Estimates for ideal, clean interfaces

Pm-3m FeCo(110) on P63/mmc Be(10-10) was studied in estimated r2SCAN+rVV10, where its work of separation equals 4.33 J/m².
F-43m NiMnSb(111) on P-3m1 CaO2H2(0001) was studied in estimated r2SCAN+rVV10 (remark: this method failed a lab check: work of separation), where its work of separation equals 1.03 J/m².
rhombohedral As (0001) grown on orthorhombic RuB2 (001) was studied in estimated r2SCAN+rVV10, where its work of separation equals 1.64 J/m².
tetragonal Mo2N (001) grown on half-Heusler DyNiSb (100) was studied in estimated r2SCAN+rVV10 (remark: this method failed a lab check: work of separation), where its work of separation equals 2.91 J/m².